These calculated values have been blurred a little, so none is exact.

In this work, the lowest total energy found for defects 4.0 Å apart minus that of the nearest pair in the -1 charge state for a complex of oxygen-site nitrogen and yttrium-site aluminum (N_O–Al_Y) in cubic yttrium oxide at the approximate DFT (r2SCAN) level is about 0.36 eV.
Applied to a complex of hafnium-site magnesium and oxygen-site fluorine (Mg_Hf–F_O) in hafnium oxide (HfO2) (No. 29), approximate DFT (r2SCAN) gives the lowest total energy found for defects 4.8 Å apart minus that of the nearest pair in the -1 charge state as 0.64 eV.
For the lowest total energy found for defects 3.96 Å apart minus that of the nearest pair in the -1 charge state of a complex of tungsten-site tantalum and sulfur-site oxygen (Ta_W–O_S) in tungstenite (tungsten disulfide) (No. 194), approximate DFT (r2SCAN) yields about 0.11 eV.
Approximate DFT (r2SCAN) puts the lowest total energy found for defects 3.74 Å apart minus that of the nearest pair in the +4 charge state for a complex of the nitrogen vacancy and gallium-site silicon (V_N–Si_Ga) in wurtzite gallium nitride (No. 186) (remark: Si_Ga–v_N(+4) may not be converged) at -0.53 eV.
For reference, the approximate DFT (r2SCAN) lowest total energy found for defects 3.47 Å apart minus that of the nearest pair in the -2 charge state for a complex of nitrogen-site carbon and silicon-site boron (C_N–B_Si) in sinoite (disilicon dinitride oxide) (remark: B_Si–C_N can rearrange into a lower defect) is -0.45 eV.
The approximate DFT (r2SCAN) number for the lowest total energy found for defects 4.7 Å apart minus that of the nearest pair in the +1 charge state of In on Ga's site next to O on As's site in zinc-blende GaAs (F-43m) is 0.2 eV.
For a complex of the oxygen vacancy and titanium-site aluminum (V_O–Al_Ti) in rutile titanium dioxide (remark: sensitive to the host's soft mode), the approximate DFT (r2SCAN) lowest total energy found for defects 4.52 Å apart minus that of the nearest pair in the +1 charge state is about 0.05 eV.
[approximate DFT (r2SCAN)] The lowest total energy found for defects 4.92 Å apart minus that of the nearest pair in the -2 charge state for a complex of hafnium-site zirconium and oxygen-site carbon (Zr_Hf–C_O) in m-hafnium oxide is -0.16 eV.
Our approximate DFT (r2SCAN) estimate of the lowest total energy found for defects 4.76 Å apart minus that of the nearest pair in the 0 charge state for Ga on Sn's site next to Ta on Sn's site in rutile SnO2 (P42/mnm) is 0.5 eV.
The table lists the approximate DFT (r2SCAN) lowest total energy found for defects 3.61 Å apart minus that of the nearest pair in the -1 charge state for a complex of the carbon vacancy and silicon-site scandium (V_C–Sc_Si) in 4H-silicon carbide as 2.4 eV.
Modelling F on S's site next to O on S's site in 2H-MoS2 (P63/mmc) with approximate DFT (r2SCAN), one finds that the lowest total energy found for defects 4.44 Å apart minus that of the nearest pair in the +1 charge state is 0.33 eV.
Based on approximate DFT (r2SCAN), the lowest total energy found for defects 4.2 Å apart minus that of the nearest pair in the -1 charge state for a complex of hafnium-site titanium and oxygen-site nitrogen (Ti_Hf–N_O) in HZO (HfZrO4) (No. 7, ordered mixed crystal) is estimated at about 0.13 eV.
The table lists the approximate DFT (r2SCAN) lowest total energy found for defects 3.4 Å apart minus that of the nearest pair in the 0 charge state for N on O's site next to Si on Ga's site in β-Ga2O3 (C2/m) as about 0.25 eV.
